Values estimated by a neural network for materials that may not exist (not calculations):

[ML-r2SCAN+D4] ScBr₃ in No. 167: bulk modulus B = 20.6 GPa
[ML-r2SCAN meta-GGA] La₂H₂PoS in No. 164: heat of formation = -1.52 eV atom⁻¹
[ML-r2SCAN meta-GGA] Hf in No. 194, isolated Ir solute atom: enthalpy of solution from the pure element = -0.38 eV
[an ML model of a learned potential] glassy silicon tantalum oxynitride (Si₀.₆₆Ta₀.₃₄O₁.₁₇₇N₀.₆₆₂): mass density (ρ) = 4.51 g/cm³
[ML-r2SCAN+rVV10] Cs₂NiTe₁₆ in No. 117: shear modulus G = 11.0 GPa
[ML-r2SCAN meta-GGA] Ta2Fe in I4/mmm, (101) surface: work function φ = 3.80 eV
[ML-HSE06 hybrid DFT] CuNb3O8 in P21/c, Co on Nb's site (remark: further charges may be stable): (+/0) donor level above the valence band = 0.01 eV
[ML-r2SCAN meta-GGA] glassy silicon scandium lanthanum aluminum oxynitride (Si₀.₆Sc₀.₂₇La₀.₀₇Al₀.₀₆O₁.₀₇₅N₀.₄₈₃) (remark: a learned potential made the glass): ΔEf = -2.56 eV atom⁻¹
[ML-r2SCAN meta-GGA] Ba₂In₃Sn in No. 8, (110) slab: work function φ = 2.84 eV
[ML-r2SCAN+rVV10] CaBiSe₂F in No. 129: bulk modulus B = 55 GPa
[ML-HSE06, on the structure from r2SCAN] C₄N₄S₃ in No. 11: optical dielectric constant ε∞ calculated with HSE06 = 3.50
[ML-r2SCAN meta-GGA] Cu₂ZnGeSe₂O₂ in No. 31: directionally averaged lattice thermal conductivity κl at room temperature for a monoisotopic composition (Peierls–Boltzmann equation, r2SCAN) = 3.8 W m⁻¹ K⁻¹
[ML-r2SCAN with HSE06 band edges] 4H-SiC(0001̄) covered by IrGe (remark: this method failed a lab check): φBn = 1.34 eV
[ML-RPBE] Zr₂Tc₂C₃ in No. 12, (101̄) slab: O adsorption energy (RPBE) = -1.08 eV
[ML-r2SCAN+rVV10] glassy In₀.₇₆Ge₀.₁₃W₀.₁₁Ox (remark: a learned potential made the glass): mass density (ρ) = 6.64 g/cm³
[ML-r2SCAN+rVV10] I4/mcm Ni₂B(101) grown on Fd3̄m Ge(100) (remark: this method failed a lab check): work of separation = 2.96 J/m²